Machine-learning estimates, not calculations

{"formula": "P-3m1 TiSe2(0001) on P-31c Ti3O(10-10)", "xc": "estimated r2SCAN+rVV10", "work per unit area to separate the interface into two free surfaces [J/m2]": 2.17}